Estimated by a model fitted to DFT

With estimated HSE06, we obtain for the As_C–V_C complex carrying total charge +1 in C (diamond-cubic) a long-range migration barrier of 9.17 eV.
Calculations on the +3 state of Mn in interstitial configuration in θ-Al2O3 with ML-r2SCAN yield a migration energy of 0.94 eV.
With ML-r2SCAN, we obtain for Sc migration by the vacancy mechanism in ZnSe (space group F-43m) (zinc-blende, on Zn's site, paired with a vacancy of Zn, charge -1) a migration barrier of 1.5 eV.
Calculations on Ni migration by the vacancy mechanism in SiC (space group F-43m) (3C, on C's site, paired with a vacancy of C, charge 0) with ML-estimated r2SCAN yield a hopping barrier for long-range diffusion of 4.86 eV.
With ML-estimated r2SCAN, we obtain for vacancy-mediated F diffusion in ZnTe (space group F-43m) (zinc-blende, on Te's site, paired with a vacancy of Te, charge +3) a migration barrier of 1.36 eV.
Calculations on W migration by the interstitial mechanism in CdTe (space group F-43m) (zinc-blende, charge +2) with ML-predicted HSE06 yield a rate-limiting migration barrier of 1.04 eV.
Calculations on the +1 state of Na_i in Y2O3 (bixbyite) with surrogate r2SCAN yield a migration barrier of 1.35 eV.
With surrogate r2SCAN, we obtain for the Sb_Si–V_Si complex in charge state 0 in Si (space group Fd-3m) (diamond-cubic) a diffusion barrier of 1.3 eV.
Calculations on the 0 state of Pd in interstitial configuration in rutile TiO2 with surrogate HSE06 yield a diffusion barrier of 0.64 eV.
With surrogate r2SCAN, we obtain for Be_int, q = +2 in BAs (space group F-43m) (zinc-blende) a long-range migration barrier of 0.95 eV.
With surrogate HSE06, we obtain for Pd_int with charge 0 in GaSb (zinc-blende) a migration enthalpy of 0.25 eV.
With ML-estimated r2SCAN, we obtain for Ar interstitial [0] in AlN (space group P63mc) (wurtzite) a migration energy of 1.14 eV.
Calculations on Br interstitial in charge state -1 in zinc-blende AlAs with ML-HSE06 yield an activation energy for migration of 1.13 eV.
With ML-estimated r2SCAN, we obtain for Zn_N + V_N complex in ZrN (rock-salt) a hopping barrier for long-range diffusion of 3.59 eV.
Calculations on Pt migration by the interstitial mechanism in YF3 (space group Pnma) (orthorhombic, charge +2) with surrogate HSE06 yield a migration enthalpy of 2.01 eV.
Calculations on the Co interstitial [0] in monoclinic ZrO2 with ML-predicted r2SCAN yield a migration barrier of 2.05 eV.
With estimated r2SCAN, we obtain for Zn in interstitial configuration [0] in Si3N4 (β-phase) a kinetic barrier to long-range diffusion of 0.1 eV.
Calculations on Se_i^0 in polar orthorhombic HfO2 with ML-estimated r2SCAN yield a diffusion barrier of 0.99 eV.
With surrogate HSE06, we obtain for Sn(i) with charge +4 in GaAs (zinc-blende) a long-range migration barrier of 1.94 eV.
With ML-r2SCAN, we obtain for Ge substituting Ti and migrating via a Ti vacancy in rock-salt TiC a rate-limiting migration barrier of 4.73 eV.
Calculations on the +3 state of Co in interstitial configuration in SnO (tetragonal) with ML-estimated r2SCAN yield a migration energy of 1.06 eV.
Calculations on diffusing Pd interstitials in the +2 charge state in Cu2O (space group Pn-3m) (cuprite) with ML-predicted r2SCAN yield an energy barrier for diffusion (excluding formation) of 0.75 eV.
Calculations on the +3 state of the interstitial Cr atom in LaAlO3 (rhombohedral) with ML-predicted r2SCAN yield a migration enthalpy of 2.08 eV.
With surrogate r2SCAN, we obtain for Co_int in the 0 charge state in LiTaO3 (space group R3c) (rhombohedral) a migration barrier of 0.75 eV.
With surrogate r2SCAN, we obtain for the interstitial C atom in charge state +2 in garnet Y3Al5O12 a long-range migration barrier of 1.28 eV.
Calculations on the +3 state of In on interstitial sites in CaF2 (fluorite-type) with ML-r2SCAN yield a kinetic barrier to long-range diffusion of 2.33 eV.
With ML-predicted HSE06, we obtain for Pd migration by the interstitial mechanism in BeO (space group P63mc) (wurtzite, charge 0) a diffusion barrier of 0.76 eV.
Calculations on the -1 state of diffusing Br interstitials in GeO2 (rutile) with ML-r2SCAN yield a diffusion barrier of 0.46 eV.